Compound  Theory  Remark  Electron Schottky barrier [eV]
Au5Sn contact to SiGe(110)  ML-r2SCAN with HSE06 band edges  this method failed a lab check  0.86
TiC contact to N-terminated diamond(111)  ML-r2SCAN with HSE06 band edges  this method failed a lab check  2.08
Mo8P5 contact to GaSb(001)  ML-r2SCAN with HSE06 band edges  this method failed a lab check  0.47
ZrRu contact to β-Ga2O3(100)  ML-r2SCAN with HSE06 band edges  this method failed a lab check  0.13
VPd3 contact to AlGaN2(000-1)  ML-r2SCAN with HSE06 band edges  this method failed a lab check  2.38
Co contact to Si(001), with O segregation  ML-r2SCAN with HSE06 band edges  this method failed a lab check  0.61
GdSi2 contact to 6H-SiC(0001)  ML-r2SCAN with HSE06 band edges  this method failed a lab check; 4f levels left out  0.81
ZrNi2Ga on GaN(10-10)  ML-r2SCAN with HSE06 band edges  this method failed a lab check  0.87